We used a machine-learned model to estimate what the named method would give for every value below; these are not calculations or measurements. Some random noise has been added.

Here the relaxed work of adhesion for Au(111) on NbN(001) (rock salt structure) with Si at a dose of 1.2e15 cm^-2 where the two meet (remark: not checked against measurements) is given by ML-estimated r2SCAN as 1.0 J/m².
ML-estimated r2SCAN relaxed work of separation (impurity left on the energetically preferred surface) for Ni(111)/N-ended Ta2N(-12-11) (ε-Fe2N structure) with O impurities at 1.4e15 cm⁻² between film and substrate (remark: not checked against measurements): 0.5 J/m².
Turning to Ni(001) in contact with delafossite-type PtCoO2(01-12) across an interface containing 1.4e15 C atoms per square centimetre (remark: this method has passed no lab check, and failed one on pairs that react), the ML-estimated r2SCAN+rVV10 relaxed separation work amounts to about 1.1 J/m².
Evaluating the relaxed separation work (lower of the values for leaving the impurity on the film or on the substrate) for NiAl(110) on LaScO3(100) (orthorhombic perovskite structure) with Mg at a dose of 6.6e14 cm^-2 between them (remark: this method failed a lab check: a work of adhesion's change between two substrates) with ML-estimated r2SCAN+rVV10 gives about 1.5 J/m2.
The relaxed separation energy per unit area for the Ag(111)/LaOBr(001) (matlockite structure) stack with B at an areal density of 5.8 nm^-2 between the layers (remark: not checked against measurements), according to ML-estimated r2SCAN, is 0.1 J/m².
At the ML-estimated r2SCAN+rVV10 level, the relaxed work of separation (cost per unit area of detaching the film, with the impurity on the more favourable face) for Na(110) on Ti-ended Mn5Si3-type Ti5Si3(10-11) with a sheet density of 4.9e14 F atoms per cm² between them (remark: this method has passed no lab check, and failed one on pairs that react) is 1.3 J/m².
ML-estimated r2SCAN | Ta(110) in contact with YAlO3(100) (orthorhombic perovskite structure) across an interface containing 0.50 ML of B (remark: not checked against measurements) | impurity-modified work of separation | 1.8 J/m2
With exchange and correlation described by ML-estimated r2SCAN+rVV10, the relaxed work of separation (impurity left on the energetically preferred surface) for Sn(100) in contact with tetragonal zirconia-type ZrO2(001) across an interface containing B at an areal density of 5.6 nm^-2 (remark: this method failed a lab check: a work of adhesion's change between two substrates) is 0.6 J/m².
Applied to the Na(110)/B-ended rhombohedral MoB2-type MoB2(0001) boundary decorated with 5.7 S atoms per square nanometre (remark: not checked against measurements), ML-estimated r2SCAN gives the relaxed film-substrate work of separation as 0.67 J/m2.
ML-estimated r2SCAN+rVV10 predicts the relaxed interfacial work of separation for an overlayer of V(110) on X1 oxyorthosilicate-type La2SiO5(-101) with 5.5 atoms/nm² of F at the buried interface (remark: this method failed a lab check: a work of adhesion's change between two substrates) to be about 1.5 J/m2.
In this work, the work of separation for an overlayer of Sr(001) on CrB-type YSi(010) with S at an areal density of 9.8 nm^-2 at the buried interface (remark: this method has passed no lab check, and failed one on pairs that react) at the ML-estimated r2SCAN+rVV10 level is 0.5 J/m².
Density functional theory with ML-estimated r2SCAN puts the relaxed adhesion energy (work per area to split the interface, minimized over which surface keeps the impurity) for the interface between W(110) and YAlO3(010) (orthorhombic perovskite structure) containing 9.1 atoms of F per square nanometre (remark: not checked against measurements) at 1.9 J/m².
Within ML-estimated r2SCAN+rVV10, the relaxed film-substrate work of separation for the interface between W(110) and FeSi-type RhSi(001) containing C at an areal density of 6.9 nm^-2 (remark: this method has passed no lab check, and failed one on pairs that react) comes to 2.9 J/m².
System: the Ag(001)/HfC(001) (rock salt structure) stack with a sheet density of 5.6e14 S atoms per cm² between the layers (remark: not checked against measurements); functional: ML-estimated r2SCAN; relaxed work of separation (cost per unit area of detaching the film, with the impurity on the more favourable face): 0.2 J/m².
